ML-r2SCAN meta-GGA predicts that LaCo6Ga6 (Immm, #71) has an incompressibility of 127 GPa.
ML-r2SCAN meta-GGA predicts that SrCu5P2 (R-3m, #166) has an incompressibility of 93 GPa.
ML-DFT (PBEsol) predicts that Hf2ZrNi4Bi3Mo4Pt2 (I-4m2, #119) has an incompressibility of 160 GPa.
ML-r²SCAN+rVV10 gives BaSr3ZrZn2Pd (Pmmn, #59) an incompressibility of 26 GPa.
ML-r²SCAN+D4 predicts that Si3Ge6S (P-1) has an incompressibility of 67 GPa.
ML-r2SCAN meta-GGA gives Ca2Ir4AlSn3 (P2/m, #10) an incompressibility of 122 GPa.
ML-r2SCAN meta-GGA gives Hf3Rh4Ga (P2/m) an incompressibility of 189 GPa.
ML-r2SCAN meta-GGA gives Hf4PtC5 (R-3m, #166) an incompressibility of 255 GPa.
ML-r2SCAN meta-GGA gives LuSi3 (R-3m, #166) an incompressibility of 94 GPa.
ML-r2SCAN meta-GGA predicts that Ba7MoSi8O28 (P1, #1) has an incompressibility of 65 GPa.
ML-r2SCAN meta-GGA gives Nb5OsGa4 (P4/mmm, #123) an incompressibility of 176 GPa.
ML-r²SCAN+rVV10 gives Sm2Y4Sn2Ge4O21 (P-1, #2) an incompressibility of 156 GPa.
ML-r2SCAN meta-GGA gives Fe4CoAlGe4 (Fmmm, #69) an incompressibility of 135 GPa.
ML-r²SCAN+rVV10 predicts that NaTb5Mn3SnTe11 (P1, #1) has an incompressibility of 40 GPa.
ML-r²SCAN+U+rVV10 predicts that NiSbTe6IrPt (R-3m, #166) has an incompressibility of 53 GPa.
ML-r²SCAN+rVV10 gives CrAg3Ge6Au3Se10 (C2/m) an incompressibility of 50 GPa.